# Output of a DFT surrogate (not first-principles results)

When I-4 ZnIn2Se4(100) on P63mc InN(11-20) is calculated with ML-r2SCAN+rVV10 with HSE06 band edges, the valence band lineup (ZnIn2Se4 measured from InN) is 0.0 eV.
We ran ML-r²SCAN on Ni3Pd11Sb2 (space group P63/mmc, #194) and found that its intrinsic resistivity at 300 K is 27 μΩ cm.
We ran ML-DD-RSH-CAM on Al replacing Si (Al_Si) in Ca4Si2O7F2 (space group P21/c, #14) (remark: further charges may be stable) and found that its trap level Et − Ev (0/-) is 3.0 eV.
We ran ML-r²SCAN on La2AuAs2O (space group P321, #150) and found that its high-frequency dielectric constant ε∞ is 15.
When Cs2InGaO4 (space group I-4) is calculated with ML-r²SCAN, the predicted band-gap energy is 3.0 eV.
When the Ca0.5Pb0.5Zr0.5Hf0.5O3/LaGa0.25Y0.75O3 heterojunction, (001) orientation, at the in-plane lattice constant of BaSnO3 is calculated with an ML model of a dielectric-dependent hybrid + SOC (remark: this method failed a lab check), the valence band lineup (Ca0.5Pb0.5Zr0.5Hf0.5O3 measured from LaGa0.25Y0.75O3) is 0.9 eV.
We ran ML-r²SCAN on a neutral Ra vacancy (V_Ra) in RaPt2 (space group P6/mmm, #191) (Ra-rich) and found that its formation enthalpy is 4.0 eV.
We ran an ML model of a learned potential on a-Si0.55Ta0.42Y0.03O2.195 and found that its mass per unit volume is 4.3 g/cm3.